formula; symmetry; system; method; remark; result
SnCd2GeP4; #82; In replacing Cd; ML-HSE06; further charges may be stable; (1+/0) defect level above the top of the valence band 1.43 eV
a-Si29Mg2.4P2.4O66.3; -; -; ML-r2SCAN with HSE06's shift; "a learned potential made the glass; this method failed a lab check"; estimated Tauc optical gap 7.45 eV
Ni48InCr8Mg7; #10; -; ML-r2SCAN; -; plasma frequency ω_p 2.13 eV
NiAl on GaAs(001); -; -; ML-r2SCAN; -; interfacial energy γ 1.37 J/m^2
(101)-oriented In2ZnP2Te surface; #44; -; ML-r2SCAN+rVV10; -; E_surf 0.74 J/m^2
fcc Ni(110)/cubic ScF3(110); -; -; ML-r2SCAN+rVV10; this method failed a lab check; ideal work of separation (W_sep) 0.89 J/m^2
CoAl(110) on Nb2O5(110) (B-type pentoxide structure); -; -; ML-r2SCAN+rVV10 with HSE06 band edges; -; electron injection barrier 0.72 eV
Mn2TiP9; #123; neutral vacant Ti site, titanium chemical potential at its upper limit; ML-r2SCAN; -; formation energy 3.92 eV
LaAuFe2; #123; -; ML-r2SCAN; -; plasma frequency ω_p 4.00 eV
tetragonal Sn(110)/orthorhombic LaYO3(100); -; -; ML-r2SCAN+rVV10; this method failed a lab check; ideal work of separation (W_sep) 0.96 J/m^2
orthorhombic BaSi2O5(100)/tetragonal InGaP2(100) [zincblende (110)] interface; -; -; ML-r2SCAN+rVV10 with HSE06 band edges; -; valence band offset ΔE_v (positive if lower in the substrate) -2.03 eV
Cu11S6; #4; -; ML-PBEsol; -; formation energy from the elements -0.17 eV per atom
amorphous Al73B27 oxide; -; -; ML-r2SCAN; a learned potential made the glass; static relative permittivity ε_r 7.16
MoScO4; #12; -; ML-r2SCAN; -; directionally averaged lattice thermal conductivity κ_l at 300 K for a monoisotopic composition (Peierls–Boltzmann equation, r2SCAN) 11.8 W/m·K
ErGa3/AlN(000-1) metal-semiconductor junction; -; -; ML-r2SCAN with HSE06 band edges; "this method failed a lab check; 4f levels left out"; electron injection barrier 2.40 eV
cubic HoTl(100)/cubic PbTiO3(110); -; -; ML-r2SCAN+rVV10; this method failed a lab check; ideal work of separation (W_sep) 3.77 J/m^2
cubic C(100)/tetragonal Bi2O2Se(112) interface; -; -; ML-r2SCAN+rVV10 with HSE06 band edges; -; valence band offset ΔE_v (positive if lower in the substrate) -0.03 eV
a-Al21.4Mg19.2Sr4O55.4; -; -; an ML model of a learned potential; -; volumetric mass density 3.08 g/cc
Ga; #194; dilute limit of Cr doping; ML-r2SCAN; -; ΔH_sol (elemental solute reference) 0.33 eV
a-Zn20.5Y14.9Hf7.2O57.4; -; -; ML-r2SCAN; a learned potential made the glass; static relative permittivity ε_r 17.1
TaCrB3Mo2W; #6; -; ML-PBEsol; -; bulk modulus 317 GPa
(131)-oriented AlCu3Ta3Si2 surface; #38; -; ML-r2SCAN; -; E_surf 2.05 J/m^2
amorphous germanium-antimony-tellurium-selenium (10 at.% Ge, 25 at.% Sb, 29 at.% Te and 36 at.% Se); -; -; ML-r2SCAN with HSE06's shift; "a learned potential made the glass; this method failed a lab check"; estimated Tauc optical gap 1.04 eV
NbC(100)–1L-SnS2 interface; -; -; ML-r2SCAN+rVV10 with HSE06 band edges; this method failed a lab check; electron injection barrier 0.14 eV